Surrogate-model predictions

Task: estimate the ML-predicted r²SCAN+rVV10 result for Fd-3m MgCu2(100) on P4/mbm Hf3Si2(110).
Answer: interfacial work of separation 3.35 J m⁻²

Task: estimate the ML-predicted r²SCAN+rVV10 result for tetragonal Sn (100) with a MgCu2-type YNi2 (111) overlayer.
Answer: interfacial work of separation 2.8 J m⁻²

Task: estimate the ML-predicted r²SCAN+rVV10 result for β-TeO3 (01-12) with an orthorhombic Mo2C (010) overlayer (remark: this method failed a lab check: work of separation).
Answer: interfacial work of separation 4.9 J m⁻²

Q: What does ML-predicted r²SCAN+rVV10 give for anti-K2NiF4-type Ca4Bi2O (001) with a hexagonal Zn (10-10) overlayer (remark: this method failed a lab check: work of separation)?
A: The interfacial work of separation is 0.88 J m⁻².

Task: estimate the ML-predicted r²SCAN+rVV10 result for face-centered cubic Al (100) with a cubic Laves phase NdMg2 (100) overlayer.
Answer: interfacial work of separation 2.09 J m⁻²

Q: What does ML-predicted r²SCAN+rVV10 give for Imm2 Cu2GeTe3(101) on Fm-3m Cs2PtCl6(111) (remark: this method failed a lab check: work of separation)?
A: The interfacial work of separation is 0.39 J m⁻².

Task: estimate the ML-predicted r²SCAN+rVV10 result for orthorhombic PrScO3 (001) with a tetragonal Mo3B2 (100) overlayer (remark: this method failed a lab check: work of separation).
Answer: interfacial work of separation 2.39 J m⁻²

Q: What does ML-predicted r²SCAN+rVV10 give for SiO2 (100) (I-42d) with a rhombohedral ZnTiO3 (10-14) overlayer?
A: The interfacial work of separation is 2.78 J m⁻².